{"compound": "amorphous As16Ge16Te68", "method": "ML-hybrid DFT (HSE06)", "remark": "a learned potential made the glass", "estimated gap without tail states [eV]": 1.30}